A fitted model's guesses for possibly hypothetical materials (not calculations):

With ML-r²SCAN+rVV10 with HSE06 band edges, we obtain for a potassium tetrachloropalladate(II) (100)/indium arsenide (110) stack a valence band discontinuity ΔEv (positive if higher in K2PdCl4) of -1.67 eV. Calculations on a cubic lanthanum aluminate (110)/lead selenide (110) stack with ML-r²SCAN+rVV10 with HSE06 band edges yield a valence band discontinuity ΔEv (positive if higher in LaAlO3) of -2.60 eV. Calculations on a rubidium calcium fluoride (110)/indium phosphide (110) stack with ML-r²SCAN+rVV10 with HSE06 band edges yield a valence band discontinuity ΔEv (positive if higher in RbCaF3) of -5.19 eV. Calculations on P213 ZrOS(110) on R-3m NaYS2(10-14) with ML-r²SCAN+rVV10 with HSE06 band edges yield a valence band discontinuity ΔEv (positive if higher in ZrOS) of -0.38 eV. Calculations on an InGaO3 (0001)/Ba2ZnN2 (110) stack with ML-r²SCAN+rVV10 with HSE06 band edges yield a valence band discontinuity ΔEv (positive if higher in InGaO3) of -3.28 eV. Calculations on a zinc aluminate (110)/silicon disulfide (110) stack, fit 2 with ML-r²SCAN+rVV10 with HSE06 band edges yield a valence band discontinuity ΔEv (positive if higher in ZnAl2O4) of -0.82 eV. Calculations on R-3 MgTiO3(0001) on F-43m GaSb(111)A with ML-r²SCAN+rVV10 with HSE06 band edges yield a valence band discontinuity ΔEv (positive if higher in MgTiO3) of -4.50 eV. With ML-r²SCAN+rVV10 with HSE06 band edges, we obtain for a cadmium diarsenide (110)/Ba2ZnSb2 (010) stack a valence band discontinuity ΔEv (positive if higher in CdAs2) of -0.56 eV. With ML-r²SCAN+rVV10 with HSE06 band edges, we obtain for a strontium carbonate (001)/KErS2 (0001) stack (remark: 4f levels left out) a valence band discontinuity ΔEv (positive if higher in SrCO3) of -2.28 eV. With ML-r²SCAN+rVV10 with HSE06 band edges, we obtain for Cmcm Ta3N5(110) on R-3m ScAlCO(01-12) a valence band discontinuity ΔEv (positive if higher in Ta3N5) of -1.73 eV. Calculations on a CaMg2Bi2 (0001)/RbTmO2 (10-14) stack with ML-r²SCAN+rVV10 with HSE06 band edges (remark: 4f levels left out) yield a valence band discontinuity ΔEv (positive if higher in CaMg2Bi2) of 3.87 eV. Calculations on a calcium hydride bromide (001)/hexagonal molybdenum ditelluride (0001) stack with ML-r²SCAN+rVV10 with HSE06 band edges yield a valence band discontinuity ΔEv (positive if higher in CaHBr) of -2.24 eV. Calculations on a hexagonal cadmium selenide (11-20)/rubidium selenide (110) stack, fit 2 with ML-r²SCAN+rVV10 with HSE06 band edges yield a valence band discontinuity ΔEv (positive if higher in CdSe) of -0.15 eV. Calculations on Fm-3m KI(110) on P4mm BaTiO3(210) with ML-r²SCAN+rVV10 with HSE06 band edges yield a valence band discontinuity ΔEv (positive if higher in KI) of 0.26 eV. With ML-r²SCAN+rVV10 with HSE06 band edges, we obtain for a barium hydride bromide (001)/hafnium oxide (010) [Pbca] stack a valence band discontinuity ΔEv (positive if higher in BaHBr) of 1.96 eV. With ML-r²SCAN+rVV10 with HSE06 band edges, we obtain for I4/m Ga2Te5(101) on Fm-3m Na2Se(111) a valence band discontinuity ΔEv (positive if higher in Ga2Te5) of 0.38 eV. Calculations on a cesium peroxide (011)/SiGe (110) stack with ML-r²SCAN+rVV10 with HSE06 band edges yield a valence band discontinuity ΔEv (positive if higher in CsO) of -0.49 eV. Calculations on Pnma SrSnO3(001) on Fd-3m MgAl2O4(110) with ML-r²SCAN+rVV10 with HSE06 band edges yield a valence band discontinuity ΔEv (positive if higher in SrSnO3) of 0.09 eV. With ML-r²SCAN+rVV10 with HSE06 band edges, we obtain for I-42d CuInSe2(110) on Fm-3m Na2Se(111) a valence band discontinuity ΔEv (positive if higher in CuInSe2) of 0.67 eV. Calculations on a DyNiSb (110)/barium stannate (110) stack with ML-r²SCAN+rVV10 with HSE06 band edges (remark: 4f levels left out) yield a valence band discontinuity ΔEv (positive if higher in DyNiSb) of 3.16 eV. Calculations on P-3m1 MgAl2C2(10-11) on R3m InSe(0001), fit 2 with ML-r²SCAN+rVV10 with HSE06 band edges yield a valence band discontinuity ΔEv (positive if higher in MgAl2C2) of 1.31 eV. Calculations on a strontium oxide (100)/barium zincate (10-10) stack, fit 2 with ML-r²SCAN+rVV10 with HSE06 band edges yield a valence band discontinuity ΔEv (positive if higher in SrO) of -0.04 eV. Calculations on a cobalt(II) fluoride (100)/Cu3AsS4 (110) stack with ML-r²SCAN+rVV10 with HSE06 band edges yield a valence band discontinuity ΔEv (positive if higher in CoF2) of -1.98 eV. Calculations on Fm-3m SrS(100) on I4/mmm BaO2(001) with ML-r²SCAN+rVV10 with HSE06 band edges yield a valence band discontinuity ΔEv (positive if higher in SrS) of 0.72 eV.